Machine-learning estimates, not calculations

Within ML-r2SCAN+rVV10, Rh (110)/CrB4 (101) is found to have a work of separation of 4.15 J/m². LaCd (100)/TiB (001) was studied in ML-r2SCAN+rVV10, where its work of separation equals 2.67 J/m². fcc Co (110)/ZnWO4 (010) was studied in ML-r2SCAN+rVV10 (remark: this method failed a lab check: work of separation), where its work of separation equals 1.25 J/m². I4/mcm Ta2Si(112) on P63/mmc Cd(0001) was studied in ML-r2SCAN+rVV10, where its work of separation equals 2.15 J/m². Within ML-r2SCAN+rVV10, LaCd (110)/Ta2C (01-11) is found to have a work of separation of 2.61 J/m². Within ML-r2SCAN+rVV10, CoB (210)/KMgF3 (100) (remark: this method failed a lab check: work of separation) is found to have a work of separation of 0.67 J/m². P-6m2 WN(0001) on Pnma CuSbS2(001) was studied in ML-r2SCAN+rVV10 (remark: this method failed a lab check: work of separation), where its work of separation equals 2.87 J/m². Within ML-r2SCAN+rVV10, Y2C3 (110)/VFeSb (110) (remark: this method failed a lab check: work of separation) is found to have a work of separation of 2.84 J/m².